Q: What does ML-r²SCAN give for Cu2Sn5 in #15?
A: The interband ε2 (2 eV) is 24.5.

Task: estimate the ML-r²SCAN+rVV10 result for CaSr2BiN in #123.
Answer: elastic constant (C33) 114 GPa

Q: What does ML-r²SCAN+rVV10 give for an orthorhombic NbB (010)/tetragonal Bi2O2Se (101) junction?
A: The shortest distance across is 2.00 Å.

Task: estimate the ML-r²SCAN+rVV10 shifted to the HSE06 gap result for Sr2HfS4 in #55.
Answer: onset of direct absorption at 10 per μm 3.60 eV